Estimated by a model fitted to DFT

We ran ML-predicted HSE06 on the Mg_Hf-Te_O pair in monoclinic HfO2 (remark: shallow levels aren't counted) and found that its (+6/+4) level measured from the valence band maximum is 0.6 eV.